Rough figures, taken from calculations and perturbed at random

Formula; Space group; System; Theory; Remark; Result
TaN; P-6m2; vacancy-mediated Mn_Ta (V_Ta partner), WC-type; approximate r2SCAN; -; hopping barrier for long-range diffusion (within the (0 0 1) plane) 2.84 eV
Si2N2O; Cmc21; mobile interstitial Ge in the 0 charge state, orthorhombic; approximate r2SCAN; -; migration enthalpy (along [0 0 1]) 0.65 eV
W; -; Mn_W–V_W pair, bcc; approximate r2SCAN; -; migration energy (in all three dimensions) 2.11 eV
Al2O3; R-3c; Au atom at an interstitial site, q = -1, corundum; approximate HSE06; In r2SCAN a form with the displaced host atom further from the guest, or the host further rearranged, lies up to 0.1 eV below the lowest compact form; migration barrier (in all three dimensions) 0.53 eV
GeO2; P42/mnm; interstitial Ca diffusion, rutile, charge +2; approximate r2SCAN; -; diffusion barrier (along [0 0 1]) 0.75 eV
Ga2O3; -; Sn_int carrying total charge +2, β-phase; approximate HSE06; -; migration energy (along [0 1 0]) 0.66 eV
ZrO2; P21/c; interstitial Na diffusion, monoclinic, charge +1; approximate r2SCAN; -; diffusion barrier (within the (-1 0 2) plane) 2.48 eV
La2O3; -; S atom at an interstitial site in charge state +2, hexagonal; approximate r2SCAN; -; migration barrier (within the (0 0 1) plane) 1.01 eV